Surrogate-model predictions

surrogate r2SCAN+rVV10 gives a RbAlF₄(100) [P4/mbm]/CaMoO₄(101) [I4₁/a] stack an interfacial work of separation of 0.81 J/m2.
surrogate r2SCAN+rVV10 gives an As(0001) [R3̄m]/SrAgP(0001) [P6₃/mmc] stack (remark: this method failed a lab check: work of separation) an interfacial work of separation of 0.72 J/m2.
surrogate r2SCAN+rVV10 predicts that a Mo₂B(001) [I4/mcm]/YSi(111) [Cmcm] stack has an interfacial work of separation of 3.5 J/m2.
surrogate r2SCAN+rVV10 gives a TaN(101̄0) [P6̄m2]/PtAs₂(110) [Pa3̄] stack (remark: this method failed a lab check: work of separation) an interfacial work of separation of 0.97 J/m2.
surrogate r2SCAN+rVV10 predicts that a Nb₃Sn(100) [Pm3̄n]/LuN(100) [Fm3̄m] stack (remark: this method failed a lab check: work of separation) has an interfacial work of separation of 2.1 J/m2.
surrogate r2SCAN+rVV10 predicts that a MoP(0001) [P6̄m2]/LaAsTe(001) [Pnma] stack (remark: this method failed a lab check: work of separation) has an interfacial work of separation of 2.45 J/m2.
surrogate r2SCAN+rVV10 gives a Pt₂Si(100) [I4/mmm]/RbGeI₃(100) [Pm3̄m] stack (remark: this method failed a lab check: work of separation) an interfacial work of separation of 0.78 J/m2.
surrogate r2SCAN+rVV10 gives an YSi₂(001) [I4₁/amd]/SrUO₄(011̄2) [R3̄m] stack (remark: this method failed a lab check: work of separation) an interfacial work of separation of 1.31 J/m2.
surrogate r2SCAN+rVV10 predicts that a MgB₂(101̄1) [P6/mmm]/Ni₃Si(111) [Pm3̄m] stack has an interfacial work of separation of 3.61 J/m2.
surrogate r2SCAN+rVV10 gives the Y(0001)–ZrO2-ended BaZrO₃(001) interface (remark: this method failed a lab check: a work of adhesion's change between two substrates) an interfacial work of separation of 1.66 J/m2.
surrogate r2SCAN+rVV10 predicts that P63/mmc AuSn(0001) on P-62m Pd2Si(0001) has an interfacial work of separation of 2.4 J/m2.
surrogate r2SCAN+rVV10 predicts that P63/mmc Tb(0001) on I4/mmm TiH2(112) has an interfacial work of separation of 2.79 J/m2.
surrogate r2SCAN+rVV10 gives a CdSnP₂(110) [I4̄2d]/BeTe(110) [F4̄3m] stack an interfacial work of separation of 1.41 J/m2.
surrogate r2SCAN+rVV10 gives Pm-3m Sc3InN(100) on I4/mmm Ba4As2O(001) (remark: this method failed a lab check: work of separation) an interfacial work of separation of 1.1 J/m2.
surrogate r2SCAN+rVV10 gives Pnma SrCaGe(001) on P-3m1 Hf2N2S(0001) an interfacial work of separation of 1.03 J/m2.
surrogate r2SCAN+rVV10 predicts that a CrB(111) [Cmcm]/La₂O₂Se(0001) [P3̄m1] stack (remark: this method failed a lab check: work of separation) has an interfacial work of separation of 1.21 J/m2.